Values estimated by a neural network for possibly hypothetical materials (not first-principles results).

When the (10-10) surface of Sr2MgGeTe (P63/mmc) is calculated with ML-r2SCAN, the valence band maximum below the vacuum level is 3.21 eV.
When amorphous Si57Al26Sr17 oxynitride with 33% N is calculated with an ML model of a learned potential, the density (d) is 3.08 g/cm³.
We ran ML-r2SCAN+rVV10 on a TiSe2 contact to 1L-MoSi2N4 and found that its unrelaxed work of separation W_sep is 0.29 J/m^2.
We ran ML-HSE06 + spin-orbit coupling on the GaAs/GaP heterojunction, coherently strained to (001)-oriented AlAs0.375P0.625 (remark: this method failed a lab check) and found that its valence band offset ΔEv (positive if lower in GaP) is 0.51 eV.
We ran ML-r2SCAN with HSE06 band edges on the point defect La_{Ba} in BaSi7P10 (P1, No. 1) (under the most favorable growth conditions for the defect) (remark: further charges may be stable) and found that its ΔHf (EF = E_VBM + Eg/2) is 0.31 eV.
When CaF2(111)/Sc2Se3(001) is calculated with ML-r2SCAN+rVV10 with HSE06 band edges, the valence band offset ΔEv (positive if lower in Sc2Se3) is -5.21 eV.
When a-Ba33.3Al15.6O39.9N11.2 is calculated with ML-r2SCAN with HSE06's shift (remark: a learned potential made the glass; this method failed a lab check), the estimated Tauc band gap is 2.96 eV.
When the Mg-Cr-Co-Ga compound MgCrCoGa (R3m, No. 160) is calculated with ML-r2SCAN, the plasma energy is 2.86 eV.
When Cs2PtTeS (Imm2, No. 44) is calculated with ML-r2SCAN+rVV10, the electron effective mass is 0.81 m_0.
When Na6Mg6Al2Tc2O17 (P-1, No. 2) is calculated with ML-r2SCAN, the compression modulus is 127 GPa.
We ran ML-r2SCAN on the (2-1-12) surface of Mg6Ga2O9 (P-31m) and found that its valence band maximum below the vacuum level is 5.59 eV.
When NbAu2(11-20) with a HfS3(001) overlayer is calculated with ML-r2SCAN+rVV10 (remark: this method failed a lab check), the work of interfacial separation is 1.54 J/m^2.
We ran ML-r2SCAN on Pd2PtSb4 (palladium platinum antimonide) (C2/m, No. 12) and found that its compression modulus is 106 GPa.
We ran ML-r2SCAN on BaSnIr2 (R-3m) and found that its plasma energy is 3.77 eV.
When Ba3SrMg2SbP3 (P-1, No. 2) is calculated with ML-HSE06, the estimated band gap is 1.41 eV.
We ran ML-r2SCAN+rVV10 on a-Al23.8Si11.2Mg3.5O61.5 (remark: a learned potential made the glass) and found that its mass per unit volume is 2.87 g/cm³.
We ran ML-r2SCAN on the Sr-Mg-Ir compound SrMgIr17 (R3m, No. 160) and found that its plasma energy is 3.64 eV.
When SrY2Zn3Fe3Sb3 (C2/m, No. 12) is calculated with ML-r2SCAN+rVV10, the estimated band gap is 0.00 eV.
We ran ML-r2SCAN+rVV10 with HSE06 band edges on monolayer GeS on Rh(110) (remark: this method failed a lab check) and found that its electron barrier height is 0.98 eV.
We ran ML-r2SCAN+rVV10 on SrBi3O4Cl3 (I4mm) and found that its enthalpy of formation is -1.83 eV/atom.
We ran an ML model of a dielectric-dependent hybrid + spin-orbit coupling on the β-AlGaO3/β-Ga1.75In0.25O3 heterojunction, coherently strained to (010)-oriented β-Al0.5In0.25Ga1.25O3 (remark: this method failed a lab check) and found that its conduction band offset ΔEc (positive if lower in β-AlGaO3) is -1.28 eV.
We ran ML-r2SCAN+rVV10 with HSE06 band edges on the point defect Pm_{In} in InGaAs2 (indium gallium arsenide) (P-4m2, No. 115) (under the most favorable growth conditions for the defect) (remark: further charges may be stable) and found that its ΔHf (EF = E_VBM + Eg/2) is 2.08 eV.
We ran ML-r2SCAN on a single Ni ↔ Si site swap in V5SiNi2 (I4/mcm, No. 140) (charge: 0) and found that its formation energy of a close antisite pair is 0.79 eV.
We ran ML-r2SCAN on amorphous SiO2/HfO2 with a mixed-oxide dipole layer (50% Mg, 50% Th) (remark: a learned potential made the glass; this method failed a lab check; the HfO2 is largely crystalline) and found that its Vth change is -0.342 V.